Crystal & Symmetry & Case & Functional & Remark & Result \\
\hline
orthorhombic PdCoB & Pmma, no. 51 & (311) surface & ML-RPBE & - & CO adsorption energy using the revised PBE functional of Hammer, Hansen and Nørskov -1.45 eV \\
orthorhombic Bi₃GaO₆ & Cmc2₁, no. 36 & (010) surface & ML-RPBE & - & CO adsorption energy using the revised PBE functional of Hammer, Hansen and Nørskov -0.04 eV \\
cubic Pd₂ZnIn & Fm3̄m, no. 225 & - & ML-r2SCAN & - & plasma frequency 8.14 eV \\
tetragonal CuAl₂O & P4̄m2, no. 115 & - & ML-r2SCAN & - & E_f -1.23 eV atom⁻¹ \\
cubic La₃Ga₃Sb₂O₁₂ & Ia3̄d, no. 230 & single Ga ↔ Sb site swap, charge: 0 & ML-r2SCAN & - & E_f (close antisite pair) 1.02 eV \\
tetragonal Ni₃ZnO₄ & P4/mmm, no. 123 & (111) surface, from the bulk band edges & ML-r2SCAN & - & ionization energy 4.86 eV \\
HfTe₃(001) [P2₁/m]/Sr₄P₂O(001) [I4/mmm] stack & - & - & ML-r²SCAN+rVV10 with HSE06 band edges & this method failed a lab check & n-type SBH 1.52 eV \\
stack of two ZrNI monolayers & - & - & ML-r²SCAN+rVV10 & this method failed a lab check & work of adhesion 0.261 J/m^2 \\
rhombohedral Bi & R3̄m, no. 166 & dilute solid solution of arsenic & ML-r²SCAN+rVV10 & - & heat of solution ΔH_sol from the pure element 0.29 eV \\
orthorhombic Sr₄FeSbO₈ & Cmmm, no. 65 & - & ML-r²SCAN+U+rVV10 & - & hole eff. mass 3.7 m0 \\
Ga₀.₅₆₂₅In₀.₄₃₇₅As/In₀.₃₁₂₅Al₀.₅Ga₀.₁₈₇₅As₀.₆₂₅P₀.₃₇₅ heterojunction, strained to GaSb (110) & - & - & ML-HSE06 + spin-orbit coupling & this method failed a lab check & E_v(first layer) - E_v(second layer) 0.24 eV \\
cubic BaCuGaP₂ & F4̄3m, no. 216 & - & ML-r2SCAN & without LO-TO splitting & highest optical phonon frequency at Γ 306 cm⁻¹ \\